Machine-learning estimates, not calculations

When an Ag–O defect pair (AgGa–OAs) in CuAu-I ordered InGaAs2 (ordered alloy) is calculated with ML-predicted HSE06, the pair binding energy (Fermi level in the middle of the gap, > 0 is attractive) is 1.27 eV.
When Zr_i diffusion in zinc-blende boron arsenide (q=+4) is calculated with ML-estimated r2SCAN, the migration barrier is 2.8 eV.
When a Sc–Ta defect pair (ScW–TaW) in 2H-tungsten disulphide is calculated with surrogate HSE06 (remark: shallow levels aren't counted), the trap depth E_c − E_t (2-/3-) is 0.4 eV.
When a Nb–O defect pair (NbAl–OLa) in rhombohedral lanthanum aluminum oxide is calculated with ML-predicted HSE06, the pair binding energy (Fermi level at the conduction band minimum, > 0 is attractive) is 1.59 eV.
When a vacancy–O defect pair (V_P–O_i) in zinc-blende indium(III) phosphide is calculated with estimated HSE06, the pair binding energy (V_P• + O_i× → (V_P-O_i)•, > 0 is attractive) is 1.2 eV.
We ran surrogate HSE06 on an As–Re defect pair (AsN–ReAl) in wurtzite aluminum nitride and found that its pair binding energy (Fermi level at the conduction band minimum, > 0 is attractive) is 0.88 eV.
We ran estimated HSE06 on Cl on O's site next to Ta on Be's site in wurtzite BeO [P63mc] and found that its pair binding energy (Cl_O• + Ta_Be••• → (Cl_O-Ta_Be)••••, > 0 is attractive) is -1.82 eV.
When In migration by the interstitial mechanism in SiC [F-43m] (3C, charge +3) is calculated with ML-HSE06, the migration barrier is 3.35 eV.
We ran ML-r2SCAN on C_i diffusion in wurtzite zinc(II) oxide (q=-2) and found that its migration barrier is 1.4 eV.
We ran ML-estimated r2SCAN on Pt_i diffusion in tetragonal stannous oxide (q=+2) and found that its migration barrier is 1.11 eV.
When S_i diffusion in bixbyite yttrium(III) oxide (q=-2) is calculated with surrogate HSE06, the migration barrier is 1.71 eV.
We ran estimated HSE06 on Ga on Zr's site next to Zn on Hf's site in HfZrO4 [Pc] (an ordered alloy) and found that its pair binding energy (neutral defects, > 0 is attractive) is 0.91 eV.
When C on B's site next to Mg on B's site in h-BN [P63/mmc] is calculated with ML-predicted HSE06, the pair binding energy (neutral defects, > 0 is attractive) is 3.73 eV.
We ran ML-predicted HSE06 on a C–In defect pair (CO–InLa) in hexagonal lanthanum(III) oxide [P-3m1] (remark: shallow levels aren't counted) and found that its trap level E_t − E_v (6+/4+) is 2.35 eV.
We ran ML-estimated r2SCAN on Be_i diffusion in fluorite-type calcium fluoride (q=+2) and found that its migration barrier is 0.97 eV.
When a Mg–Zr defect pair (MgGa–ZrGa) in zinc-blende gallium(III) arsenide [F-43m] is calculated with ML-estimated HSE06, the pair binding energy (Mg_Ga′ + Zr_Ga• → (Mg_Ga-Zr_Ga)×, > 0 is attractive) is 0.3 eV.
When a Mo–Cl defect pair (Mo_Ga–Cl_i) in β-gallia is calculated with estimated HSE06, the pair binding energy (Mo_Ga• + Cl_i× → (Mo_Ga-Cl_i)•, > 0 is attractive) is 0.52 eV.
We ran ML-HSE06 on a Br–Cl defect pair (BrO–ClO) in alpha-aluminium oxide and found that its pair binding energy (Br_O• + Cl_O• → (Br_O-Cl_O)••, > 0 is attractive) is 0.07 eV.
When an Al–N defect pair (Al_Si–N_i) in c-silicon is calculated with ML-predicted HSE06, the pair binding energy (Al_Si′ + N_i• → (Al_Si-N_i)×, > 0 is attractive) is 1.15 eV.
We ran ML-estimated HSE06 on Hf on Zr's site next to Sn on Zr's site in monoclinic ZrO2 [P21/c] (remark: shallow levels aren't counted) and found that its trap level E_t − E_v (0/2-) is 4.18 eV.
When Si_i diffusion in zinc-blende ZnTe (q=-2) is calculated with estimated r2SCAN, the migration barrier is 0.73 eV.
When a Re–Ta defect pair (ReIn–TaZn) in IGZO (InGaZnO4) [P2/m] (ordered alloy) is calculated with ML-predicted HSE06, the pair binding energy (Re_In× + Ta_Zn• → (Re_In-Ta_Zn)•, > 0 is attractive) is 0.35 eV.
We ran estimated r2SCAN on Mn migration by the interstitial mechanism in Ge [Fd-3m] (diamond-cubic, charge +2) and found that its migration barrier is 0.48 eV.
When Mo migration by the interstitial mechanism in TiO2 [I41/amd] (anatase, charge +4) is calculated with estimated r2SCAN, the migration barrier is 1.63 eV.